Compound & Symmetry & System & Functional & Remark & Result \\
\hline
a-Al2O3 covered by V3Os, with 2 interfacial O atoms per nm² & - & - & ML-DFT (r2SCAN) & a learned potential made the glass & W_sep (unrelaxed) 2.64 J m-2 \\
P4Se3 (tetraphosphorus triselenide) & Pnma & (010) surface plane & ML-r²SCAN+D4 & - & ionisation energy 5.94 eV \\
Ca2HfO4 & Pbam & (111) surface plane, from the bulk band edges & ML-hybrid DFT (HSE06) & - & ionisation energy 5.85 eV \\
Ni2(NbO4)F & C2/c & Ni migration by the vacancy mechanism, charge: 2, path: the easiest & ML-HSE06 on a learned potential's paths & - & migration barrier Em 1.38 eV \\
MgB4O7 (magnesium tetraborate) & P6122 & - & ML-r²SCAN+rVV10, averaged at 300 K & - & average effective mass of holes 3.6 m₀ \\
body-centered cubic vanadium & - & dilute W solute & ML-DFT (r2SCAN) & - & enthalpy of dissolution of the solute from its elemental form -0.13 eV \\
Ba3Ge2H2O6 & R-3m & (01-15) surface & ML-r²SCAN+rVV10 & - & surface energy per unit area 0.75 J m-2 \\
amorphous SiO2/HfO2 stack with an oxide layer whose cations are 75% niobium and 25% tellurium & - & - & ML-DFT (r2SCAN) & a learned potential made the glass; this method failed a lab check; the HfO2 is largely crystalline & ΔVth -0.476 V \\
P63mc GaN(11-20) with a P63/mmc PtSn(10-11) overlayer & - & - & ML-r²SCAN+rVV10 with HSE06 band edges & this method failed a lab check & barrier height ΦBn 1.32 eV \\
La17GdO24Cl6 & Pmc21 & (001) surface plane & ML-DFT (r2SCAN) & - & surface energy per unit area 0.42 J m-2 \\
Fm-3m CoSi2(111) on a C2/m Ta2Te3(20-1) substrate & - & - & ML-r²SCAN+rVV10 & this method failed a lab check & interfacial work of separation 0.48 J m-2 \\
amorphous hafnium aluminum titanium oxide (Al/(Hf+Al+Ti) = 0.37, Ti/(Hf+Al+Ti) = 0.07) & - & - & ML-DFT (r2SCAN) & a learned potential made the glass & static k value 15.9 \\